Estimated by a model fitted to DFT

polar orthorhombic HfO2, V_Hf-O_i complex; surrogate HSE06 (remark: shallow levels aren't counted); transition level for -4/-6 relative to the VBM: 3.1 eV